A fitted model's guesses for real and hypothetical materials (not calculations)

A Ba antisite on the In site (BaIn) in BaIn2P2 [P2_1/m] (growth conditions giving the lowest defect formation energy) was studied in ML-r2SCAN+rVV10 with HSE06 band edges (remark: further charges may be stable), where its defect formation energy at mid-gap equals 1.8 eV.